Rough figures, taken from calculations and perturbed at random

[approximate HSE06] rock-salt MgO, N-on-O substitution paired with the F-on-O substitution at nearest-neighbour distance: +1/0 ionization level above the VBM = 2.05 eV
[approximate HSE06] diamond (C), one Ge atom in place of a host C atom with Be at a site normally held by C as its nearest neighbour (remark: at or just beyond a band edge in HSE06): position of the +1/0 level above the VBM = 0.1 eV
[approximate HSE06] 4H-SiC, nearest-neighbor pair of a H atom at an interstitial site and a H interstitial: (0/-2) level measured from the valence band maximum = 2.79 eV
[approximate HSE06] polar orthorhombic HfO2, Si_Hf substitution next to titanium at a hafnium site (remark: the host may rearrange around Si_Hf–Ti_Hf(+2)): thermodynamic +2/+1 level above the valence band = 0.63 eV
[approximate HSE06] SiGe, ordered as zinc blende (the real alloy is random), nearest-neighbor pair of a V_Si vacancy and a B_Ge substitution: ε(-1/-2) − E_V = 0.23 eV
[approximate HSE06] antiferrodistortive SrTiO3, substitutional Al on the Ti site paired with an extra H atom between lattice sites at nearest-neighbour distance (remark: sensitive to the host's soft mode; the perfect host can distort, which the reference lacks): +1/0 ionization level above the VBM = -0.02 eV
[approximate HSE06] monoclinic ZrO2 [P21/c], Ga_Zr-V_O complex: +2/+1 thermodynamic level (from VBM) = 0.37 eV
[approximate HSE06] wurtzite AlN, N vacancy: -1/-2 level relative to the VBM = 5.02 eV
[approximate HSE06] rhombohedral LaAlO3, complex of Sr at a La site and a H atom at an interstitial site: E(0/-2) − E_VBM = 4.88 eV
[approximate HSE06] diamond-cubic Ge [Fd-3m], In atom occupying a Ge site next to S substituting for Ge: +1/0 level relative to the VBM = 0.7 eV
[approximate HSE06] β-Ga2O3, N on O's site next to N on O's site: (0/-2) level measured from the valence band maximum = 3.41 eV
[approximate HSE06] HfZrO4 [Pc], La_Hf substitution next to Y on the Zr site, an ordered alloy: transition level above valence band (0/-2) = 1.05 eV
[approximate HSE06] bulk 2H-MoS2, complex of a single Mo vacancy and a single Mo vacancy at nearest-neighbour separation (remark: v_Mo–v_Mo(-1) can rearrange into a lower defect; v_Mo–v_Mo can rearrange into a lower defect; the host may rearrange around v_Mo–v_Mo(-1)): -1/-2 ionization level above the VBM = 0.63 eV
[approximate HSE06] cubic Y2O3 [Ia-3], H atom at an interstitial site beside a Si_Y substitution: ε(+2/0) − E_V = 3.61 eV
[approximate HSE06] sinoite (Si2N2O), O vacancy next to a missing Si atom: -1/-2 level, VBM-referenced = 3.09 eV
[approximate HSE06] zircon (ZrSiO4), missing Si atom (remark: v_Si(0) can rearrange into a lower defect; the host may rearrange around v_Si(0); the host may rearrange around v_Si(-1); v_Si can rearrange into a lower defect): 0/-1 ionization level above the VBM = 2.08 eV
[approximate HSE06] zinc-blende GaAs, Ga replacing an As atom beside Be on the Ga site: E(0/-1) − E_VBM = 0.19 eV
[approximate HSE06] wurtzite GaN, N interstitial beside P substituting for N (remark: P_N–N_i(+3) has rearranged away from the named sites): transition level above valence band (+3/+1) = 1.72 eV
[approximate HSE06] tungstenite (WS2) [P63/mmc], carbon substituting for sulfur next to carbon replacing a sulfur atom: energy of the -1/-2 transition above the valence band top = 0.61 eV
[approximate HSE06] theta-Al2O3, N on O's site next to a vacancy of O: transition level for +1/-1 relative to the VBM = 4.26 eV
[approximate HSE06] hexagonal La2O3, vacant O site next to a single O vacancy: thermodynamic -1/-2 level above the valence band = 4.81 eV
[approximate HSE06] zinc-blende ZnSe, first-neighbour pair formed by the Cl_Se substitutional defect and a vacant Se site (remark: the host may rearrange around Cl_Se–v_Se(+1)): transition level above valence band (+3/+1) = 0.77 eV
[approximate HSE06] hafnon, HfSiO4, B atom occupying a Si site next to a Ti_Hf substitution (remark: the host may rearrange around B_Si–Ti_Hf(+1)): +1/0 charge-state transition energy above the VBM = 1.04 eV
[approximate HSE06] silicon, Sn_Si-Te_Si pair: transition level above valence band (+2/+1) = 0.57 eV
[approximate HSE06] cuprite Cu2O, N on O's site: 0/-1 thermodynamic level (from VBM) = 0.33 eV
[approximate HSE06] cubic Sc2O3 [Ia-3], nearest-neighbour configuration of Mg on the Sc sublattice and a vacant Sc site: transition level above valence band (0/-1) = 1.86 eV
[approximate HSE06] zinc-blende InP, N replacing a P atom next to substitutional Sn on the In sublattice: location of ε(+1/0) above the valence band edge = 1.19 eV
[approximate HSE06] α-quartz SiO2 [P3221], Ga at a Si site next to N on the O site: location of ε(-1/-2) above the valence band edge = 5.6 eV
[approximate HSE06] α-quartz GeO2, complex of Al substituting for Ge and Si on the Ge site: location of ε(0/-1) above the valence band edge = 1.58 eV
[approximate HSE06] ZnTe [F-43m], Al on Zn's site next to Al on Zn's site: thermodynamic charge transition level (+2/0) from the valence band = 2.06 eV